melt-quenched amorphous Ta0.87Zr0.07Ti0.06Ox by ML-r²SCAN+rVV10 (remark: a learned potential made the glass) → Young's modulus of elasticity 95 GPa
ordered CdSb2Te0.5Se3.5 in Pnma, at T = 300 K by ML-r²SCAN+rVV10 → isotopically pure lattice thermal conductivity 0.76 W/mK
Cd(0001)/delafossite-structured PtCoO2(01−12) interface by ML-r²SCAN+rVV10 (remark: this method failed a lab check) → work of separation (WoS) 1.49 J m-2
Ni3Se2(01-12) [R32]/Li2PdO2(011) [Immm] interface by ML-r²SCAN+rVV10 with HSE06 band edges (remark: this method failed a lab check) → n-type SBH 1.74 eV
Zn5Co2Sr in Immm, (010) slab by ML-r²SCAN → r2SCAN-calculated fluorine adsorption energy ΔE_F -1.93 eV
SrCaZnSbAs in Cmc21 by ML-r²SCAN and r²SCAN+rVV10 → ε∞ 9.7
two-layer LuSBr by ML-r²SCAN+rVV10 (remark: this method failed a lab check) → interlayer separation energy 0.220 J m-2
SrGe2P2 in R-3m by ML-HSE → predicted energy gap 0.00 eV
amorphous Si66Sc24Mg10 oxide by an ML model of a learned potential → density ρ 2.58 g/cm³
amorphous Se58Al34Y8 oxide by an ML model of a learned potential → density ρ 3.46 g/cm³
Ta12S7 in P2/c by ML-r²SCAN → plasma energy 1.64 eV
GdGaO3 (gadolinium orthogallate) in P31m by ML-DD-r²SCANH → predicted energy gap 5.82 eV
MnYSi2 in Cmcm by ML-r²SCAN → predicted energy gap 0.00 eV
GaLuBa2S5 in Cmc21 by ML-HSE → ε∞ 4.99
W2B (ditungsten boride) in I4/mcm, B–W antisite pair, charge: 0 by ML-r²SCAN → formation energy of a pair of neighbouring anti-site defects 7.49 eV
NbN(10-10) [P-6m2] on SrCaSn(100) [Pnma] by ML-r²SCAN+rVV10 (remark: this method failed a lab check) → work of interfacial separation 1.16 J m-2
CdGa2SeS3 in P1 by ML-r²SCAN → ε(0) 8.9
In2SiO5 in Cmcm, (114) slab, from the bulk band edges by ML-r²SCAN → valence band maximum below the vacuum level 7.18 eV
melt-quenched amorphous Hf0.61Si0.26Zr0.09Ba0.04Ox by ML-r²SCAN (remark: a learned potential made the glass) → static relative permittivity εr 13.9
MgSc2Se4 (magnesium scandium selenide) in R3m, V_Sc by ML-HSE (remark: further charges may be stable) → transition level ε(0/−) measured from the VBM 0.56 eV
Mo (molybdenum), osmium dissolved at low concentration by ML-r²SCAN → enthalpy of solution from the pure element 0.44 eV
C8H24Cu5N34 in P-1 by ML-r²SCAN+rVV10 → predicted energy gap 0.77 eV
ZnCs3Br5 in I4/mcm by ML-r²SCAN+rVV10 (remark: without LO-TO splitting) → top zone-centre optical mode 223 1/cm
β-Al0.75In0.25GaO3/β-Al1.5In0.5O3 on β-Ga2O3(−201) by an ML model of a dielectric-dependent hybrid + SOC (remark: this method failed a lab check) → conduction band offset of β-Al1.5In0.5O3 with respect to β-Al0.75In0.25GaO3 0.49 eV
ordered Ba0.2Ca0.8O in C2/m, (010) slab, from the bulk band edges by ML-r²SCAN → valence band maximum below the vacuum level 3.74 eV
AlK3Sb2 in P-1, Y_K, under the most favorable growth conditions for the defect by ML-r²SCAN+rVV10 with HSE06 band edges (remark: further charges may be stable) → defect formation enthalpy with the Fermi energy at midgap 1.23 eV
BN(0001) [P63/mmc]/ZrSiO4(110) [I41/amd] heterojunction by ML-r²SCAN+rVV10 with HSE06 band edges → valence band offset of BN with respect to ZrSiO4 2.91 eV
InGaN2(100) [Pmc21] [wurtzite (11-20)]/BaS(100) [Fm-3m] heterojunction by ML-r²SCAN+rVV10 with HSE06 band edges → valence band offset of InGaN2 with respect to BaS 0.71 eV
Mg3K2GeAs4 in Ibam, (001) slab by ML-r²SCAN → valence band maximum below the vacuum level 2.64 eV
Cmme Pb2OClF(010) on R-3m Ba3Nb2O8(01-12) by ML-r²SCAN+rVV10 with HSE06 band edges → valence band offset of Pb2OClF with respect to Ba3Nb2O8 0.58 eV
SrSi8As3 in C2/m, (100) slab by an ML model of the study of adsorption in HSE06+D4 (starting from r²SCAN's structures) → ΔE_ads of H (HSE06-D4) -1.18 eV
Zr9F15BN8 in P-1 by ML-r²SCAN+rVV10 → effective mass (holes) 3.13 m₀